Estimated by a model fitted to DFT

monoclinic hafnium dioxide (P2₁/c), Si_Hf–Liᵢ pair | surrogate DFT-HSE06 | binding energy (positive if they attract) (Si_Hf(-2) + Li_i(+1) → Si_Hf–Li_i(-1)): 1.45 eV
sinoite (disilicon dinitride oxide), Na_Si–Clᵢ pair | ML-DFT-HSE06 (remark: shallow levels aren't counted) | transition level above valence band (-1/-2): 2.5 eV
monoclinic zirconium oxide (P2₁/c), B_Zr–S_O pair | ML-predicted DFT-HSE06 | binding energy (positive if they attract) (B_Zr(-1) + S_O(+2) → B_Zr–S_O(+1)): 2.75 eV
silicon, Cᵢ–Mnᵢ pair | ML-DFT-HSE06 (remark: shallow levels aren't counted) | transition level above valence band (0/-1): 1.04 eV
ordered Hf₀.₅Zr₀.₅O₂ (Pc), Li_Hf–N_O pair, ordered arrangement of the alloy atoms | surrogate DFT-HSE06 (remark: shallow levels aren't counted) | transition level below conduction band (-2/-4): 2.74 eV
argutite (germanium oxide), Zn_Ge–Cᵢ pair | ML-DFT-HSE06 | binding energy (positive if they attract) (Zn_Ge(-2) + C_i(+1) → Zn_Ge–C_i(-1)): 1.55 eV
α-quartz silicon dioxide, interstitial bromine (Brᵢ) diffusion, q=+1 | estimated DFT-HSE06 | migration barrier: 0.57 eV
aluminum nitride, Sn_Al–Crᵢ pair | estimated DFT-HSE06 | binding energy (positive if they attract) (Fermi level at mid-gap): -0.48 eV
4H-silicon carbide, interstitial calcium (Caᵢ) diffusion, q=+2 | ML-DFT-HSE06 | migration barrier: 2.3 eV
corundum (aluminium oxide), Te_O–W_Al pair | ML-DFT-HSE06 (remark: shallow levels aren't counted) | transition level above valence band (+2/+1): 3.51 eV
germanium, Ga_Ge–Nᵢ pair | estimated DFT-HSE06 | binding energy (positive if they attract) (between neutral defects): 1.02 eV
Si3N4 (P63/m), La migration by the interstitial mechanism, β-phase, charge +1 | surrogate DFT-r2SCAN | migration barrier: 0.37 eV
bixbyite In2O3 (Ia-3), Na on In's site next to interstitial F | ML-predicted DFT-HSE06 | binding energy (positive if they attract) (Na_In(-1) + F_i(-1) → Na_In–F_i(-2)): 0.66 eV
zinc(II) oxide, La_Zn–Liᵢ pair | ML-estimated DFT-HSE06 | binding energy (positive if they attract) (between neutral defects): -0.37 eV
indium(III) phosphide, Ga_P–Mnᵢ pair | ML-estimated DFT-HSE06 | binding energy (positive if they attract) (Fermi level at the valence band's top): 0.12 eV
IGZO (P2/m), B_Ga–Ge_In pair, ordered arrangement of the alloy atoms | surrogate DFT-HSE06 (remark: shallow levels aren't counted) | transition level above valence band (+2/+1): 0.05 eV
wurtzite GaN (P63mc), Fe on Ga's site next to interstitial C | estimated DFT-HSE06 | binding energy (positive if they attract) (Fe_Ga(0) + C_i(+2) → Fe_Ga–C_i(+2)): 0.35 eV
rhombohedral lanthanum aluminum oxide (R3̄c), F_O–Li_La pair | ML-estimated DFT-HSE06 | binding energy (positive if they attract) (F_O(+1) + Li_La(0) → F_O–Li_La(+1)): 0.4 eV
h-boron nitride, Na_B–V_B pair | ML-estimated DFT-HSE06 (remark: shallow levels aren't counted) | transition level above valence band (-3/-4): 5.02 eV
β-gallia, Ba_Ga–Si_O pair | surrogate DFT-HSE06 (remark: shallow levels aren't counted) | transition level above valence band (+1/0): 3.14 eV
MgO (Fm-3m), Cl migration by the interstitial mechanism, rock-salt, charge +1 | ML-predicted DFT-HSE06 | migration barrier: 1.43 eV
gallium(III) arsenide, Si_Ga–Zr_Ga pair | surrogate DFT-HSE06 | binding energy (positive if they attract) (Fermi level at the valence band's top): -0.26 eV
2H-tungsten diselenide (P6₃/mmc), Si_W–Ti_W pair | ML-predicted DFT-HSE06 (remark: shallow levels aren't counted) | transition level above valence band (-1/-2): 0.67 eV
carbon (Fd3̄m), Se_C–Clᵢ pair | ML-DFT-HSE06 | binding energy (positive if they attract) (Fermi level at the valence band's top): -2.17 eV
hexagonal lanthanum(III) oxide, C_La–Se_O pair | ML-predicted DFT-HSE06 (remark: shallow levels aren't counted) | transition level above valence band (+1/-1): 4.02 eV
cubic Sc2O3 (Ia-3), Mg on Sc's site next to Ti on Sc's site | ML-DFT-HSE06 | binding energy (positive if they attract) (between neutral defects): 3.64 eV
CdTe (F-43m), C migration by the interstitial mechanism, zinc-blende, charge -1 | ML-predicted DFT-r2SCAN | migration barrier: 0.73 eV
zinc blende Si₀.₅Ge₀.₅ (F4̄3m), P_Ge–Naᵢ pair, ordered arrangement of the alloy atoms | ML-DFT-HSE06 | binding energy (positive if they attract) (P_Ge(+1) + Na_i(+1) → P_Ge–Na_i(+2)): -0.41 eV
rutile stannic oxide, Mg_Sn–Zn_Sn pair | surrogate DFT-HSE06 (remark: shallow levels aren't counted) | transition level above valence band (-1/-2): 1.53 eV